Predictions of a model fitted to DFT for materials that may not exist (not simulated directly)

[ML-r2SCAN+rVV10] BaY2Se3 [P-3m1]: volume-normalized absorption cross section of a small nanosphere in water (700–1350 nm) = 17.4 μm²/μm³